Approximate values from a learned model for real and hypothetical materials (not simulated directly):

Si$_2$MgGa (space group P4/mmm) | ML-r²SCAN | C$_{33}$: 119 GPa
Ce2CuIn8 (space group Amm2) | ML-r²SCAN | C$_{33}$: 96 GPa
Nb$_5$O$_2$ (space group I4/mmm) | ML-r²SCAN+rVV10 | C$_{33}$: 271 GPa
CoI$_3$ (space group R$\bar{3}$) | ML-r²SCAN+U+rVV10 | C$_{33}$: 23 GPa
Zr$_6$CoSb$_2$ (space group P$\bar{6}$2m) | ML-r²SCAN | C$_{33}$: 175 GPa
NbCuMo$_6$ (space group P4/mmm) | ML-r²SCAN | C$_{33}$: 398 GPa
Y$_3$Mg$_2$TaN$_6$ (space group C2/m) | ML-r²SCAN | C$_{33}$: 359 GPa
HfNbMo6 (space group Amm2) | ML-r²SCAN | C$_{33}$: 372 GPa
V3Ir2Ga3 (space group P-62m) | ML-r²SCAN | C$_{33}$: 278 GPa
BaPdAs$_2$ (space group Cmcm) | ML-r²SCAN+rVV10 | C$_{33}$: 116 GPa
BaSrCu$_4$In$_2$ (space group R$\bar{3}$m) | ML-r²SCAN | C$_{33}$: 62 GPa
Ti$_2$Mn$_2$GaPt$_6$Se (space group Cmmm) | ML-r²SCAN | C$_{33}$: 220 GPa
HgW$_3$Se$_6$ (space group C2) | ML-r²SCAN | C$_{33}$: 59 GPa
La5Mn4S2Se9Y (space group C2/m, No. 12) | ML-r²SCAN+rVV10 | C$_{33}$: 102 GPa
Mg$_3$Cu$_2$Al$_4$ (space group C2/m) | ML-r²SCAN | C$_{33}$: 123 GPa
ZnGa$_2$Te$_3$O (space group P1) | ML-r²SCAN+rVV10 | C$_{33}$: 69 GPa
W$_4$NiGe$_2$ (space group R$\bar{3}$m) | ML-r²SCAN | C$_{33}$: 389 GPa
Pd$_2$Sb$_3$Te (space group P$\bar{3}$m1) | ML-r²SCAN+rVV10 | C$_{33}$: 83 GPa
Zr3TaGa2 (space group Fmm2) | ML-r²SCAN | C$_{33}$: 227 GPa
Eu3Si2 (space group P21/c) | ML-r²SCAN | C$_{33}$: 71 GPa
La$_2$Al$_4$GeBi (space group P$\bar{3}$m1) | ML-r²SCAN | C$_{33}$: 106 GPa
CoNi$_6$Pd (space group P4/mmm) | ML-r²SCAN | C$_{33}$: 291 GPa
Zr$_{15}$Mn$_6$V$_6$Pd$_{19}$ (space group C2/m) | ML-r²SCAN | C$_{33}$: 209 GPa
CsMn$_2$Co$_3$F$_{16}$ (space group P1) | ML-r²SCAN+U+rVV10 | C$_{33}$: 70 GPa